* MgPd6Au5(1 5 0) surface [Immm]: ML-r2SCAN surface energy 1.34 J/m^2
* Sc [P63/mmc], dilute Rh solute: ML-r2SCAN enthalpy of solution from the pure element -1.12 eV
* In2ZrNb2S6 [R32]: ML-HSE06 estimated band gap 0.00 eV
* K2CdGe2O6 [I-4]: ML-r2SCAN ε_s 7.6
* HoPt6Sn(1 1 0) surface [Fm-3m]: ML-r2SCAN vacuum work function 4.44 eV
* Sm2MgGe2(1 1 0) surface [P4/mbm]: ML-RPBE DFT-RPBE adsorption energy E_ads of O -2.31 eV
* bilayer NbF4: ML-r2SCAN+rVV10 (remark: this method failed a lab check) ideal work of separation 0.428 J/m^2
* Y3SbO3 [C2/m], Te atom occupying a Sb lattice site: ML-DD-RSH-CAM (remark: further charges may be stable) (0/-1) acceptor level above the valence band 0.75 eV
* Pt2Te3 contact to 6H-SiC(0001): ML-r2SCAN with HSE06 band edges (remark: this method failed a lab check) electron barrier height 0.83 eV
* SrMnSbH [P4/nmm]: ML-HSE06 estimated band gap 1.19 eV
* PbZr0.25Sn0.75O3/LaScO3 heterojunction on SrTiO3(001): an ML model of a dielectric-dependent hybrid+SOC (remark: this method failed a lab check) valence band step from LaScO3 to PbZr0.25Sn0.75O3 0.58 eV
* amorphous iron-cobalt-tantalum-boron (34 at.% Fe, 31 at.% Co, 21 at.% Ta and 14 at.% B): ML-r2SCAN (remark: a learned potential made the glass) mass per unit volume 10.77 g/cm^3
* GaGe3Si4 [Pmm2]: ML-HSE06 estimated band gap 0.08 eV
* Ca4MgIr [F-43m], pair of Ca_Mg and Mg_Ca antisite defects, charge: 0: ML-r2SCAN close anti-site pair energy 0.74 eV
* BaGaAlTe4 [P4/nbm], Rh atom occupying a Te lattice site: ML-DD-RSH-CAM (remark: further charges may be stable) (0/-1) acceptor level above the valence band 1.39 eV
* Th5B6 [Cmmm], neutral Th-site vacancy, Th-rich: ML-r2SCAN energy of formation 2.28 eV
* amorphous lead-tellurium-selenium (31 at.% Pb, 16 at.% Te and 53 at.% Se): ML-r2SCAN (remark: a learned potential made the glass) static k value 28.7
* MgZn4In4Se11 [P-1]: ML-r2SCAN+rVV10 (remark: without LO-TO splitting) ω_max(Γ) 287 1/cm
* BeSi2O5 [Ccc2], at 300 K: ML-r2SCAN lattice contribution to thermal conductivity in the isotopically pure limit 9.3 W m⁻¹ K⁻¹
* Si18H9BBrF2Ag3 [P-1]: ML-r2SCAN+rVV10 effective mass of electrons 0.59 m_e
* Mg3Sb2As4 [C2/c], Zr atom occupying a Sb lattice site: ML-r2SCAN+rVV10 with HSE06 band edges (remark: further charges may be stable) (+1/0) donor level above the valence band 0.53 eV
* Sr2CrN3 [P-1], B atom occupying a N lattice site, in the growth that favours it most: ML-r2SCAN with HSE06 band edges (remark: further charges may be stable) formation energy (E_F = E_g/2) 2.35 eV
* amorphous Si66Ni34 oxide: ML-r2SCAN with HSE06's shift (remark: a learned potential made the glass; this method failed a lab check) estimated Tauc optical gap 5.14 eV
* Cu3Ag6GeRh2 [P-1]: ML-r2SCAN intraband plasma frequency 4.44 eV